Estimated by a model fitted to DFT

| crystal | theory | remark | ideal work of separation [J/m2] |
|---|---|---|---|
| P63/mmc AuSn(0001) on P63/mmc TaS2(0001) | ML-predicted r2SCAN+rVV10 | - | 0.93 |
| trichromium silicide (100)/orthorhombic perovskite barium titanate (100) interface | ML-predicted r2SCAN+rVV10 | this method failed a lab check: work of separation | 2.19 |
| Mo5Ge3 (101)/scandium trialuminide (111) interface | ML-predicted r2SCAN+rVV10 | - | 3.12 |
| R-3c Ni3C(01-12) on Pnma Ni2Si(101) | ML-predicted r2SCAN+rVV10 | - | 4.05 |
| P-3m1 Ta2C(10-10) on Pm-3n Nb3Pt(100) | ML-predicted r2SCAN+rVV10 | - | 6.13 |
| Cu6Sn5 (110)/CZTSe (100) interface | ML-predicted r2SCAN+rVV10 | this method failed a lab check: work of separation | 1.33 |
| LaPd3 (111)/MgMoN2 (10-10) interface | ML-predicted r2SCAN+rVV10 | this method failed a lab check: work of separation | 1.87 |
| chromium aluminum carbide (0001)/ZrRh3 (100) interface | ML-predicted r2SCAN+rVV10 | - | 5.61 |